Machine-learning estimates, not calculations

{"compound": "C", "space_group": "Fd-3m", "system": "Li_C–Sn_C", "method": "ML-predicted DFT-HSE06", "Eb (Li_C× + Sn_C× → (Li_C–Sn_C)×, energy released on pairing) [eV]": 5.44}
{"compound": "beta-Ga2O3", "space_group": "C2/m", "system": "Mo_Ga–S_O", "method": "ML-predicted DFT-HSE06", "Eb (Mo_Ga••• + S_O× → (Mo_Ga–S_O)•••, energy released on pairing) [eV]": -0.1}